Predictions of a model fitted to DFT for possibly hypothetical materials:

* BeO(0001)B (P6_3mc) on Te2SO7(010) (Pmn2_1): ML-r2SCAN+rVV10 minimum atom–atom distance between film and substrate 1.85 Å
* PtSn(10-10) (P6_3/mmc) on Si3Ge(210) (P-4m2) [diamond structure (310)]: ML-r2SCAN+rVV10 minimum atom–atom distance between film and substrate 2.40 Å
* YSi2(103) (I4_1/amd) on PbZrO3(001) (Pbam): ML-r2SCAN+rVV10 minimum atom–atom distance between film and substrate 1.82 Å
* HfSiS(001) (P4/nmm) on Ta2AlC(0001) (P6_3/mmc): ML-r2SCAN+rVV10 minimum atom–atom distance between film and substrate 2.41 Å
* PtGe(101) (Pnma) on Pt2Si3(0001) (P6_3/mmc): ML-r2SCAN+rVV10 minimum atom–atom distance between film and substrate 2.39 Å
* TiO2(101) (I4_1/amd) on RbTmS2(10-11) (R-3m): ML-r2SCAN+rVV10 minimum atom–atom distance between film and substrate 2.28 Å
* Na(110) (Im-3m) on SnO(001) (P4/nmm): ML-r2SCAN+rVV10 minimum atom–atom distance between film and substrate 3.29 Å
* P4/mmm TiAlN2(001) [rock salt (100)] on Fm-3m SnF3(100): ML-r2SCAN+rVV10 minimum atom–atom distance between film and substrate 1.82 Å
* Pmmn Ag3Sn(100) on F-43m SiGe(110): ML-r2SCAN+rVV10 minimum atom–atom distance between film and substrate 2.52 Å
* R-3m As(0001) on Fm-3m NbN(100): ML-r2SCAN+rVV10 minimum atom–atom distance between film and substrate 2.73 Å
* CeO2(111) (Fm-3m) on Au(111) (Fm-3m): ML-r2SCAN+rVV10 minimum atom–atom distance between film and substrate 2.36 Å
* MoO2(100) (P4_2/mnm) on CoAl(110) (Pm-3m), lattice match 2: ML-r2SCAN+rVV10 minimum atom–atom distance between film and substrate 1.77 Å
* CuAlO2(10-10) (P6_3/mmc) on Ge(100) (Fd-3m), lattice match 3: ML-r2SCAN+rVV10 minimum atom–atom distance between film and substrate 2.01 Å
* ScB2(11-20) (P6/mmm) on LaAsTe(001) (Pnma): ML-r2SCAN+rVV10 minimum atom–atom distance between film and substrate 2.26 Å
* TbTe(100) (Fm-3m) on Al2TiO5(011) (Cmcm): ML-r2SCAN+rVV10 minimum atom–atom distance between film and substrate 2.19 Å
* Ir4Si5(001) (P2_1/m) on LaS(100) (Fm-3m): ML-r2SCAN+rVV10 minimum atom–atom distance between film and substrate 2.51 Å